ML estimates for known or invented materials (not first-principles results)

- Zn$_{0.5}$Cd$_{0.25}$Mg$_{0.25}$S$_{0.6875}$Se$_{0.3125}$–Al$_{0.875}$Ga$_{0.125}$As$_{0.8125}$P$_{0.1875}$ heterointerface, coherently strained to (110)-oriented Al$_{0.125}$Ga$_{0.875}$P: ML-HSE06 + spin-orbit coupling (remark: this method failed a lab check) VBO (first layer − the second layer) -1.11 eV